Estimates for ideal, clean interfaces

Crystal & Functional & Ideal work of separation [J/m²] \\
\hline
P4/mmm MnPt(001) on P6/mmm YB2(11-20) & surrogate r2SCAN+rVV10 & 3.17 \\